Learned estimates of DFT results for materials that may not exist (not calculations)

ML-r2SCAN run on F6Rh2Tl2 (C2/c) finished: enthalpy of formation = -1.69 eV/atom
ML-r2SCAN run on C2HN3 (Cmc21) (remark: without LO-TO splitting) finished: highest Γ-point phonon frequency = 2714 1/cm
ML-r2SCAN run on glassy Si0.56La0.25Ta0.19O1.64N0.22 (remark: a learned potential made the glass) finished: estimated gap with tail states = 3.39 eV
ML-r2SCAN run on W, platinum dissolved at low concentration finished: solution energy relative to the elemental solute = 0.93 eV
ML-r2SCAN+U+rVV10 run on AsH4MnPO4·H2O (Pmn21) finished: estimated band gap = 4.20 eV
ML-r2SCAN+rVV10 run on (0 0 1)-oriented AgGa5S8 surface (P-4), from the bulk band edges finished: IP = 5.54 eV
ML-r2SCAN run on AgH13Rb5RhRu (P-3m1) finished: electronic part of the relative permittivity (εel) = 3.12
ML-r2SCAN+rVV10 with HSE06 band edges run on K3Sb (Fm-3m), C on Sb's site, in the growth that favours it most (remark: further charges may be stable) finished: defect formation enthalpy with the Fermi energy at midgap = 3.70 eV
ML-r2SCAN run on (1 0 0)-oriented Cu2Mg4Sr surface (P42/mnm) finished: work function Φ = 2.89 eV
ML-r2SCAN run on Co4Mn5Ru (Pmmm) finished: free-carrier plasma frequency = 3.41 eV
ML-r2SCAN+rVV10 with HSE06 band edges run on Cd2MgTe3 (Cc), lithium substitutional on cadmium (LiCd) (remark: further charges may be stable) finished: (0/−1) charge transition level above the VBM = 0.16 eV
ML-r2SCAN with HSE06 band edges run on BaGe7P10 (P1), interstitial Ge, in the growth that favours it most (remark: further charges may be stable) finished: defect formation enthalpy with the Fermi energy at midgap = 1.06 eV
ML-r2SCAN+U and HSE06 run on AlCoGaO6Sn (P21/m) finished: electronic part of the relative permittivity (εel) = 3.63
an ML model of a dielectric-dependent hybrid + spin-orbit coupling run on BiAl0.75Lu0.25O3–Sr0.5Pb0.5Zr0.5Hf0.5O3 heterointerface grown on SrTiO3(001) (remark: this method failed a lab check) finished: conduction-band offset (Sr0.5Pb0.5Zr0.5Hf0.5O3 minus BiAl0.75Lu0.25O3) = 1.19 eV
ML-r2SCAN+D3 run on glassy Te66As34 (remark: a learned potential made the glass) finished: energy of formation = 0.12 eV/atom
ML-r2SCAN+U run on Fe16Mg6O33Sb6 (R-3m) finished: K0 = 127 GPa
ML-r2SCAN+rVV10 with HSE06 band edges run on Pd(111) on Ta2O5(100) (B-type pentoxide structure) finished: electron barrier height = 1.12 eV
ML-r2SCAN run on Pt2Ge contact to InGaP2(001) finished: areal energy density of the interface = 0.28 J m-2
ML-r2SCAN+U run on Co5Cu2O12ThZn (C2/c) finished: estimated band gap = 1.02 eV
ML-r2SCAN with HSE06 band edges run on Cu2Ga2S3Te (C2), magnesium substitutional on gallium (MgGa), under the most favorable growth conditions for the defect (remark: further charges may be stable) finished: defect formation enthalpy with the Fermi energy at midgap = 0.34 eV
ML-HSE06 run on CaLiSb (P-3m1) finished: estimated band gap = 1.11 eV
ML-HSE06 run on Ba2Co3Se6(Se2) (I-42m) finished: estimated band gap = 0.00 eV
ML-r2SCAN run on (0 1 0)-oriented Co2Ge3Tb3 surface (Cmcm) finished: work function Φ = 2.87 eV
ML-r2SCAN run on (1 1 0)-oriented Be7Pd8 surface (Pm-3m) finished: F adsorption energy (r2SCAN) = -1.69 eV
ML-r2SCAN+rVV10 with HSE06 band edges run on Dy(10-10) [P63/mmc] on a TiS3(001) [P21/m] substrate (remark: this method failed a lab check; 4f levels left out) finished: electron barrier height = -0.01 eV
ML-r2SCAN+rVV10 run on Br2CaF8 (P4/mcc) finished: G-modulus = 15.1 GPa
ML-r2SCAN+rVV10 with HSE06 band edges run on BaTe4 (P21/c), chromium substitutional on tellurium (CrTe) (remark: further charges may be stable) finished: (+1/0) charge transition level above the VBM = 0.22 eV
ML-r2SCAN on a learned potential's paths run on Al3Cr3Ge5 (F222), migration of the chromium vacancy, path: the easiest finished: migration energy ΔEm = 1.91 eV
ML-r2SCAN+rVV10 with HSE06 band edges run on NbP(101) [I41md] on an As2S3(010) [P21/c] substrate (remark: this method failed a lab check) finished: electron barrier height = 1.48 eV
ML-r2SCAN+rVV10 run on amorphous Hf63La37 oxynitride with 17% N (remark: a learned potential made the glass) finished: formation energy E_f = -3.39 eV/atom
ML-r2SCAN run on (1 0 0)-oriented As5NiTi10 surface (I422) finished: work function Φ = 4.00 eV
ML-r2SCAN with HSE06 band edges run on HgIn2S4Si (Pmn21), antimony substitutional on silicon (SbSi) (remark: further charges may be stable) finished: (+1/0) charge transition level above the VBM = 0.85 eV